Within ML-HSE06, on the structure from r2SCAN+rVV10, Te3P4S3 in P3112 is found to have a high-frequency dielectric constant (HSE06) of 14.3. glassy lanthanum-germanium-arsenic (4 at.% La, 79 at.% Ge and 17 at.% As) was studied in ML-DFT-HSE06 (remark: a learned potential made the glass), where its predicted bandgap without tail states equals 1.57 eV. Within ML-r2SCAN+rVV10 with HSE06 band edges, WSe$_2$ (0001) with a Li$_2$S (111) overlayer is found to have a valence-band offset (Li$_2$S minus WSe$_2$) of -0.21 eV. SbAs$_3$S$_6$ in P2$_1$/m was studied in ML-r2SCAN+rVV10, where its electron effective mass equals 0.40 m0. Ba$_6$AgAu in R$\bar{3}$ was studied in ML-DFT-r2SCAN, where its free-carrier plasma frequency equals 1.66 eV. Within ML-r2SCAN on a learned potential's paths, N migration by the interstitial mechanism in BiTh2N2 in I4/mmm (path: the easiest) is found to have a diffusion barrier of 0.52 eV. Within ML-r2SCAN with HSE06's shift, glassy Si-Zr-Al-O (cation ratio Si:Zr:Al = 46:42:12) (remark: a learned potential made the glass; this method failed a lab check) is found to have a predicted Tauc band gap of 5.61 eV. Within an ML model of a learned potential, glassy germanium-antimony-selenium (29 at.% Ge, 22 at.% Sb and 49 at.% Se) is found to have a ρ of 4.94 g/cm3. Within ML-DFT-r2SCAN, K$_2$TlH$_9$F$_{12}$ in P1 is found to have an electron effective mass of 1.32 m0. Within ML-DFT-HSE06, F replacing O in CaAgSbO$_3$ in P2$_1$/m (remark: further charges may be stable) is found to have a (−/0) charge transition level above the VBM of 2.14 eV. Within ML-DFT-r2SCAN, TiZrRhSi2 in C2/m is found to have a free-carrier plasma frequency of 2.59 eV. IrO$_2$ (110) deposited on rhombohedral InSe (0001) was studied in ML-r2SCAN+rVV10 (remark: this method failed a lab check), where its work of separation W$_{sep}$ equals 0.50 J/m². Within ML-DFT-r2SCAN, the (20-1) surface of Sr2Co2Ge2N in C2/m is found to have a work function of 2.89 eV. Within ML-r2SCAN+rVV10 with HSE06 band edges, I4/mmm TiAl3(101) on R-3m SrZrN2(10-14) (remark: this method failed a lab check) is found to have an n-SBH of -0.26 eV. La$_2$RuHf$_3$P$_4$ in P$\bar{4}$m2 was studied in ML-DFT-r2SCAN, where its predicted E$_g$ equals 0.00 eV. glassy silicon-tellurium (32 at.% Si and 68 at.% Te) was studied in ML-DFT-HSE06 (remark: a learned potential made the glass), where its predicted bandgap without tail states equals 1.79 eV. AuSn$_6$Se$_3$O$_2$ in C2/m was studied in ML-r2SCAN+rVV10, where its enthalpy of formation equals -0.60 eV atom⁻¹. Within ML-DFT-r2SCAN, Ba$_3$SrMg$_2$W$_2$O$_{12}$ in R3m is found to have a predicted E$_g$ of 3.37 eV. TlPb$_2$Br$_5$ (0 0 1) in I4/mcm was studied in ML-DFT-r2SCAN, where its ionization potential (IP) equals 6.38 eV. Within ML-r2SCANh, ZrTi$_{15}$Ge$_8$O$_{48}$ in C2 is found to have an enthalpy of formation of -2.85 eV atom⁻¹. monolayer WSSe (Se side down)/Cu (100) was studied in ML-r2SCAN+rVV10, where its unrelaxed interfacial cleavage energy equals 0.83 J/m². Interstitial H in FeAs5O14 in C2/c (in the growth that favours it most) was studied in ML-r2SCAN with HSE06 band edges (remark: further charges may be stable), where its ΔH$_f$ (E$_F$ = E$_{VBM}$ + E$_g$/2) equals -0.03 eV. Within ML-DFT-r2SCAN, Ni/Ba site exchange in BaNi in Pnma (charge: 0) is found to have a swap energy ΔE$_{swap}$ for two nearby atoms of 4.02 eV. the β-Ga$_2$O$_3$–β-(Al$_{0.625}$Ga$_{0.375}$)$_2$O$_3$ heterointerface on β-Al$_{1.5}$In$_{0.5}$O$_3$(010) was studied in an ML model of a dielectric-dependent hybrid + spin-orbit coupling (remark: this method failed a lab check), where its conduction-band offset (β-Al$_{1.25}$Ga$_{0.75}$O$_3$ minus β-Ga$_2$O$_3$) equals 1.31 eV. Within ML-r2SCAN+rVV10, amorphous Al57Ba43 oxide (remark: a learned potential made the glass) is found to have a ρ of 4.26 g/cm3. Sc2CdCo2Ni8Pt2 in Cccm was studied in ML-DFT-r2SCAN, where its intrinsic resistivity at 300 K equals 17.1 μΩ-cm. Y$_2$RuO$_5$ in C2/m was studied in ML-DFT-r2SCAN (remark: without LO-TO splitting), where its top zone-centre optical mode equals 721 cm^-1. Sc$_5$AlSb$_2$ in I4/mcm was studied in ML-DFT-r2SCAN, where its predicted E$_g$ equals 0.00 eV. Within ML-r2SCAN with HSE06 band edges, a native Al interstitial in ordered In$_{0.25}$Al$_{0.75}$N in Pmn2$_1$ (remark: further charges may be stable) is found to have a (−/0) charge transition level above the VBM of 3.85 eV. BAlN2 in P21/c was studied in ML-DFT-HSE06, where its ion-clamped dielectric constant equals 3.85. CaSn$_3$Se$_4$ in Pm was studied in ML-DFT-HSE06, where its predicted E$_g$ equals 0.69 eV. Within ML-DFT-r2SCAN, BiFe$_3$O$_6$ in Pna2$_1$ is found to have an enthalpy of formation of -1.57 eV atom⁻¹.